Estimated by a model fitted to DFT

## Na(111) on top of Mo3Si(111)
surrogate r2SCAN+rVV10 results
work of separation (WoS): 1.41 J/m²

## Ba3SnO(110) on top of LaCuO3(10-14)
surrogate r2SCAN+rVV10 results
work of separation (WoS): 1.82 J/m²